Estimated by a model fitted to DFT

At the estimated r²SCAN+rVV10 level, orthorhombic Zn$_{2}$SnO$_{4}$(001) [spinel (100)] with a cubic Ti$_{2}$C(100) overlayer (remark: this method failed a lab check: work of separation) shows a work of separation of 3.4 J m-2.
At the estimated r²SCAN+rVV10 level, pyrochlore Bi$_{2}$Ir$_{2}$O$_{7}$(100) with a tetragonal MoO$_{2}$(100) overlayer shows a work of separation of 1.1 J m-2.
According to estimated r²SCAN+rVV10, hexagonal MoN(10-10) with a hexagonal Ti(10-11) overlayer has a work of separation of 5.1 J m-2.
At the estimated r²SCAN+rVV10 level, cubic ZnSe(110) with a cubic LaRh$_{2}$(100) overlayer (remark: this method failed a lab check: work of separation) shows a work of separation of 1.4 J m-2.
At the estimated r²SCAN+rVV10 level, CsCl-type SmRh(100) with a cubic Mo$_{3}$Ge(100) overlayer shows a work of separation of 4.9 J m-2.
According to estimated r²SCAN+rVV10, rhombohedral NaYS$_{2}$(10-14) with a cubic PbS(110) overlayer has a work of separation of 0.6 J m-2.
At the estimated r²SCAN+rVV10 level, L21 Co$_{2}$MnAl(100) with a tetragonal FePt(100) overlayer shows a work of separation of 5.2 J m-2.
According to estimated r²SCAN+rVV10, cubic Nb$_{3}$Ge(111) with an A15 Nb$_{3}$Te(111) overlayer has a work of separation of 4.6 J m-2.
According to estimated r²SCAN+rVV10, scheelite-type CaZnF$_{4}$(101) with a fcc Cu(111) overlayer (remark: this method failed a lab check: work of separation) has a work of separation of 0.8 J m-2.
According to estimated r²SCAN+rVV10, cubic Ti$_{2}$C(111) with a pyrochlore Bi$_{2}$Ir$_{2}$O$_{7}$(111) overlayer has a work of separation of 5.7 J m-2.
According to estimated r²SCAN+rVV10, cubic BN(100) with a cubic LaPd$_{3}$(100) overlayer (remark: this method failed a lab check: work of separation) has a work of separation of 2.4 J m-2.
According to estimated r²SCAN+rVV10, rhombohedral KSmS$_{2}$(10-14) with a perovskite KMgH$_{3}$(110) overlayer has a work of separation of 0.5 J m-2.
According to estimated r²SCAN+rVV10, hexagonal AlN(10-10) with a trigonal BaSb$_{2}$O$_{6}$(10-11) overlayer has a work of separation of 2.4 J m-2.
According to estimated r²SCAN+rVV10, Fd-3m ZnCr2O4(110) on Fm-3m KH(100) has a work of separation of 1.1 J m-2.
At the estimated r²SCAN+rVV10 level, P63/mmc Tm(10-10) on P4/nmm PrOI(001) (remark: this method failed a lab check: work of separation) shows a work of separation of 0.6 J m-2.
At the estimated r²SCAN+rVV10 level, L12 ThRh$_{3}$(100) with a hexagonal LaGa$_{2}$(10-12) overlayer shows a work of separation of 3.8 J m-2.
According to estimated r²SCAN+rVV10, cubic RuAl(110) with a bcc V(111) overlayer has a work of separation of 4.4 J m-2.
At the estimated r²SCAN+rVV10 level, Pm-3m NbRh3(100) on Fm-3m Ag(100) shows a work of separation of 3.3 J m-2.
At the estimated r²SCAN+rVV10 level, hexagonal MoN(10-10) with a hexagonal CrSb(10-10) overlayer shows a work of separation of 2.4 J m-2.
According to estimated r²SCAN+rVV10, P63/mmc Ru(10-11) on P4/mmm TiAl(101) has a work of separation of 5.7 J m-2.
At the estimated r²SCAN+rVV10 level, P63/mmc YSF(10-10) on Fm-3m K2Te(110) shows a work of separation of 0.6 J m-2.
According to estimated r²SCAN+rVV10, orthorhombic Nb$_{5}$B$_{6}$(010) with a face-centered cubic Ni(111) overlayer has a work of separation of 4.7 J m-2.
According to estimated r²SCAN+rVV10, trigonal SrMg$_{2}$Sb$_{2}$(0001) with an orthorhombic BaGeO$_{3}$(001) overlayer has a work of separation of 0.8 J m-2.
At the estimated r²SCAN+rVV10 level, Cmcm FeAl6(111) on P63/mmc Mg(0001) shows a work of separation of 1.5 J m-2.
At the estimated r²SCAN+rVV10 level, Pmmn Cu3Al(001) on R3m Sb2TeSe2(0001) (remark: this method failed a lab check: work of separation) shows a work of separation of 0.8 J m-2.
According to estimated r²SCAN+rVV10, cubic NaF(100) with a scheelite-type CaZnF$_{4}$(001) overlayer has a work of separation of 0.6 J m-2.
According to estimated r²SCAN+rVV10, I4/mcm Ir3Si(110) on R-3m CaCN2(01-12) (remark: this method failed a lab check: work of separation) has a work of separation of 1.3 J m-2.
According to estimated r²SCAN+rVV10, Pm-3m TbHg(100) on Pm-3m PrHg(100) has a work of separation of 2.9 J m-2.
At the estimated r²SCAN+rVV10 level, trigonal HfS$_{2}$(0001) with an anti-ThCr2Si2-type La$_{2}$BiO$_{2}$(101) overlayer (remark: this method failed a lab check: work of separation) shows a work of separation of 0.9 J m-2.
At the estimated r²SCAN+rVV10 level, Im-3m V(110) on Pmc21 ScAlN2(100) [wurtzite (11-20)] (remark: this method failed a lab check: work of separation) shows a work of separation of 3.5 J m-2.
According to estimated r²SCAN+rVV10, PbFCl-type LaSF(101) with an orthorhombic PtGe(001) overlayer (remark: this method failed a lab check: work of separation) has a work of separation of 0.8 J m-2.
According to estimated r²SCAN+rVV10, hexagonal BaAg$_{5}$(11-21) with a cubic ScB$_{12}$(100) overlayer has a work of separation of 2 J m-2.